Machine-learning estimates, not calculations

When the (Fe_Hf–N_i) defect complex in monoclinic HfO2 (space group P21/c) is calculated with estimated HSE06, the pair binding energy for (Fe_Hf-N_i)^{5-} from Fe_Hf^{2-} + N_i^{3-} (positive = bound) is -1.03 eV.